Properties predicted by machine learning (not first-principles results)

[ML-PBEsol with spin–orbit coupling] Nb2GaN [P63/mmc]: phonon-limited resistivity at 300 K = 28.3 μΩ cm
[ML-PBEsol with spin–orbit coupling] LaIr2GeZn [I4mm, #107]: phonon-limited resistivity at 300 K = 22.0 μΩ cm
[ML-r²SCAN] Nb-Fe-Rh-Zn compound NbFeRhZn [F-43m, #216]: phonon-limited resistivity at 300 K = 39.4 μΩ cm
[ML-r²SCAN] Sc6ZrN7 [R-3m]: phonon-limited resistivity at 300 K = 16.9 μΩ cm